Predictions of a model fitted to DFT:

When triclinic C11H14N2O3Sn [P-1, triclinic] is calculated with ML-r²SCAN+rVV10, the ΔHf is -0.26 eV per atom.
We ran ML-r²SCAN+U on kieserite-type NiSeO4·H2O (remark: without LO-TO splitting) and found that its highest phonon wavenumber at q = 0 (without LO–TO splitting) is 3364 cm-1.